A fitted model's guesses for materials that may not exist (not calculations).

Crystal & Symmetry & Case & Theory & IP [eV] \\
\hline
MgGe3O7 & P-1 & (010) surface & ML-r2SCAN & 7.62 \\
Hg3MgTe4 (100) surface & P-43m & - & ML-r2SCAN+rVV10 & 5.43 \\